## orthorhombic CaRhSn(101) (Pnma, #62)
ML-RPBE results
carbon adsorption energy calculated with the RPBE functional: 2.8 eV